Neural-network predictions for real and hypothetical materials (not first-principles results).

When the dilute limit of Ga doping in bcc Ta is calculated with ML-DFT (r2SCAN), the heat of solution with respect to the pure elemental solute is -0.4 eV.
When the dilute limit of Zn doping in fcc Ni is calculated with ML-DFT (r2SCAN), the heat of solution with respect to the pure elemental solute is -0.4 eV.
We ran ML-DFT (r2SCAN) on the dilute limit of Si doping in Cr in Im$\bar{3}$m and found that its heat of solution with respect to the pure elemental solute is -0.5 eV.
We ran ML-DFT (r2SCAN) on a dilute Ge solute in Ru in Fm-3m and found that its heat of solution with respect to the pure elemental solute is 0.0 eV.
We ran ML-r2SCAN+rVV10 on the dilute limit of Ni doping in C in P6$_{3}$/mmc and found that its heat of solution with respect to the pure elemental solute is 5.5 eV.
When the dilute limit of Nb doping in Fe in P6$_{3}$/mmc is calculated with ML-DFT (r2SCAN), the heat of solution with respect to the pure elemental solute is 0.1 eV.
When a dilute Ge solute in In in I4/mmm is calculated with ML-DFT (r2SCAN), the heat of solution with respect to the pure elemental solute is 0.7 eV.
When the dilute limit of Mn doping in Pt in Fm$\bar{3}$m is calculated with ML-DFT (r2SCAN), the heat of solution with respect to the pure elemental solute is -2.2 eV.
When the dilute limit of Sr doping in body-centered cubic W is calculated with ML-DFT (r2SCAN), the heat of solution with respect to the pure elemental solute is 6.3 eV.